Surrogate-model predictions

Calculations on Ca on Hf's site next to interstitial Co in monoclinic HfO2 with estimated HSE06 yield a complex binding energy, Ca_Hf(-2) + Co_i(0) → Ca_Hf–Co_i(-2) of 0.43 eV.